Surrogate-model predictions

Compound & Functional & Remark & Result \\
\hline
LaMg$_3$ (100) on a Ti$_5$Si$_3$ (10-10) substrate & ML-r2SCAN+rVV10 & - & work per unit area to separate the interface into two free surfaces 2.31 J/m² \\
bcc W (111) on a FeRh (110) substrate & ML-r2SCAN+rVV10 & - & work per unit area to separate the interface into two free surfaces 4.75 J/m² \\
Ti3Se4(10-10) (P63/m) grown on cesium hexachloroplatinate (110) (Fm-3m) & ML-r2SCAN+rVV10 & this method failed a lab check: work of separation & work per unit area to separate the interface into two free surfaces 1.17 J/m² \\
Ni$_2$In$_3$ (0001) on a ZrSi (001) substrate & ML-r2SCAN+rVV10 & - & work per unit area to separate the interface into two free surfaces 1.99 J/m² \\
P63/mmc PdTe(10-10) on Pbam Ru5Si3(110) & ML-r2SCAN+rVV10 & - & work per unit area to separate the interface into two free surfaces 2.54 J/m² \\
YAg (110) on a V$_2$C (010) substrate & ML-r2SCAN+rVV10 & - & work per unit area to separate the interface into two free surfaces 3.36 J/m² \\
CoSi (111) on a Ti$_3$AlC$_2$ (0001) substrate & ML-r2SCAN+rVV10 & - & work per unit area to separate the interface into two free surfaces 5.01 J/m² \\
LaRh (111) on a PaAs (100) substrate & ML-r2SCAN+rVV10 & - & work per unit area to separate the interface into two free surfaces 2.23 J/m² \\
Pnma ZrGe(001) on I4/mmm Ba2HfS4(110) & ML-r2SCAN+rVV10 & this method failed a lab check: work of separation & work per unit area to separate the interface into two free surfaces 0.97 J/m² \\
CuAu (101) on a WC (10-11) substrate & ML-r2SCAN+rVV10 & - & work per unit area to separate the interface into two free surfaces 3.23 J/m² \\
TiSe (10-10) on a ScPt$_3$ (110) substrate & ML-r2SCAN+rVV10 & - & work per unit area to separate the interface into two free surfaces 2.74 J/m² \\
P21/c Pt5Se4(001) on P4/mbm V3B2(201) & ML-r2SCAN+rVV10 & - & work per unit area to separate the interface into two free surfaces 2.77 J/m² \\
CoGe$_2$ (201) on a Ta$_2$AlC (0001) substrate & ML-r2SCAN+rVV10 & - & work per unit area to separate the interface into two free surfaces 4.55 J/m² \\
Zn (0001) on a ThIr$_5$ (10-10) substrate & ML-r2SCAN+rVV10 & - & work per unit area to separate the interface into two free surfaces 3.49 J/m² \\
Ir$_2$Si (010) on a ZrSi (010) substrate & ML-r2SCAN+rVV10 & - & work per unit area to separate the interface into two free surfaces 4.92 J/m² \\
SrHfO$_3$ (001) on an InGaP$_2$ (100) [zincblende (110)] substrate & ML-r2SCAN+rVV10 & - & work per unit area to separate the interface into two free surfaces 1.29 J/m² \\
Hf$_2$Te (001) on a CaGeN$_2$ (001) substrate & ML-r2SCAN+rVV10 & this method failed a lab check: work of separation & work per unit area to separate the interface into two free surfaces 1.31 J/m² \\
HfMo$_2$ (100) on a Ni$_3$Sn$_4$ (100) substrate & ML-r2SCAN+rVV10 & - & work per unit area to separate the interface into two free surfaces 4.11 J/m² \\
Sr$_2$Nb$_2$O$_7$ (010) on an AuBr (001) substrate & ML-r2SCAN+rVV10 & - & work per unit area to separate the interface into two free surfaces 0.21 J/m² \\
AlGa$_3$N$_4$ (010) [wurtzite (11-20)] on a SrMoO$_4$ (001) substrate & ML-r2SCAN+rVV10 & - & work per unit area to separate the interface into two free surfaces 1.54 J/m² \\
TmIn$_3$ (110) on a Zr$_5$Si$_3$ (10-10) substrate & ML-r2SCAN+rVV10 & - & work per unit area to separate the interface into two free surfaces 2.83 J/m² \\
Pm-3n Nb3Sn(110) on Fd-3m Ca2Ta2O7(110) & ML-r2SCAN+rVV10 & this method failed a lab check: work of separation & work per unit area to separate the interface into two free surfaces 1.38 J/m² \\
Bi (0001)–NiGe (111) (MnP structure) interface & ML-r2SCAN+rVV10 & this method has passed no lab check, and failed one on pairs that react & reversible work per unit area to separate the interface into two free surfaces 0.85 J/m² \\
AlB$_2$ (0001) on a MgO$_2$H$_2$ (0001) substrate & ML-r2SCAN+rVV10 & this method failed a lab check: work of separation & work per unit area to separate the interface into two free surfaces 0.46 J/m² \\